Ga1 Ho1 Th1 in Fd-3m, cubic by ML-r2SCAN, quasi-harmonic to first order → mean linear thermal expansion at 300 K by r2SCAN 10.8 10⁻⁶/K